# Surrogate-model predictions for real and hypothetical materials (not first-principles results)

| compound | functional | remark | electron barrier height [eV] |
|---|---|---|---|
| GaN(0001) with a Pt2Si overlayer | ML-r²SCAN with HSE06 band edges | this method failed a lab check | 0.98 |
| ZrOs2 on F-terminated diamond(001) | ML-r²SCAN with HSE06 band edges | this method failed a lab check | 0.51 |
| Si(110) with a Ti3Pd5 overlayer, with In segregated at the interface | ML-r²SCAN with HSE06 band edges | this method failed a lab check | 0.54 |
| Si(111) with an YGa2 overlayer, with B segregated at the interface | ML-r²SCAN with HSE06 band edges | this method failed a lab check | 0.38 |
| Ge(110) with a MgAu overlayer | ML-r²SCAN with HSE06 band edges | this method failed a lab check | 0.65 |
| AlN(10-10) with a ZrZn overlayer | ML-r²SCAN with HSE06 band edges | this method failed a lab check | 2.45 |
| SiGe(001) with a ScNi overlayer | ML-r²SCAN with HSE06 band edges | this method failed a lab check | 0.33 |
| β-Ga2O3(100) with an YSe overlayer | ML-r²SCAN with HSE06 band edges | this method failed a lab check | 0.17 |
| 3C-SiC(110) with a Mo3Si overlayer | ML-r²SCAN with HSE06 band edges | this method failed a lab check | 0.54 |
| ZnTe(001) with a ScPd overlayer | ML-r²SCAN with HSE06 band edges | this method failed a lab check | 0.90 |
| AlN(0001) with an Ag3In overlayer | ML-r²SCAN with HSE06 band edges | this method failed a lab check | 2.10 |
| ZnO(10-10) with a LaS overlayer | ML-r²SCAN with HSE06 band edges | this method failed a lab check | -0.16 |
| 4H-SiC(000-1) with a Mo3Ge overlayer | ML-r²SCAN with HSE06 band edges | this method failed a lab check | 1.45 |
| AlN(10-10) with a ScNiGa2 overlayer | ML-r²SCAN with HSE06 band edges | this method failed a lab check | 2.56 |
| CdS(0001) with a Ti3Pt5 overlayer | ML-r²SCAN with HSE06 band edges | this method failed a lab check | -0.11 |
| O-terminated diamond(001) with a TiNi3 overlayer | ML-r²SCAN with HSE06 band edges | this method failed a lab check | 3.36 |
| 4H-SiC(000-1) with a Zr3Si2 overlayer | ML-r²SCAN with HSE06 band edges | this method failed a lab check | 1.26 |
| Ga2AsSb(001) with a Co overlayer | ML-r²SCAN with HSE06 band edges | this method failed a lab check | 0.18 |
| Si(001) with an YC2 overlayer | ML-r²SCAN with HSE06 band edges | this method failed a lab check | 0.29 |
| CdSe(0001) with a HfGa3 overlayer | ML-r²SCAN with HSE06 band edges | this method failed a lab check | -0.39 |
| ScCu on Si(110) | ML-r²SCAN with HSE06 band edges | this method failed a lab check | 0.27 |
| GaN(000-1) with a TaPd3 overlayer | ML-r²SCAN with HSE06 band edges | this method failed a lab check | 1.20 |
| Si(111) with a LaSe overlayer, with Ge segregated at the interface | ML-r²SCAN with HSE06 band edges | this method failed a lab check | 0.59 |
| CdSe(10-10) with a ScPd overlayer | ML-r²SCAN with HSE06 band edges | this method failed a lab check | -0.28 |
| α-Ga2O3(11-20) with a ZrNi2Si2 overlayer | ML-r²SCAN with HSE06 band edges | this method failed a lab check | 0.18 |
| diamond(111) with a ZrIr3 overlayer | ML-r²SCAN with HSE06 band edges | this method failed a lab check | 4.22 |
| V3Sn on AlN(000-1) | ML-r²SCAN with HSE06 band edges | this method failed a lab check | 2.05 |
| TaPt3 on O-terminated diamond(110) | ML-r²SCAN with HSE06 band edges | this method failed a lab check | 3.45 |
| ScGe on InGaAs2(001) | ML-r²SCAN with HSE06 band edges | this method failed a lab check | -0.28 |
| c-BN(110) with a VIr overlayer | ML-r²SCAN with HSE06 band edges | this method failed a lab check | 3.17 |
| Si(001) with a W5Si3 overlayer, with C segregated at the interface | ML-r²SCAN with HSE06 band edges | this method failed a lab check | 0.62 |
| 3C-SiC(001) with a Nb3Ga2 overlayer | ML-r²SCAN with HSE06 band edges | this method failed a lab check | 0.50 |